A fitted model's guesses (not calculations).

We ran ML-r2SCAN+rVV10 with HSE06 band edges on the 1L-PdSe$_2$/TaN(110) interface (remark: this method failed a lab check) and found that its electron barrier is 1.19 eV.